V$_{5}$Bi$_{4}$ (I4/m) / ML-DFT-r2SCAN / G: 26.7 GPa
Sc$_{3}$TaC$_{4}$ (Cmmm) / ML-DFT-r2SCAN / G: 145 GPa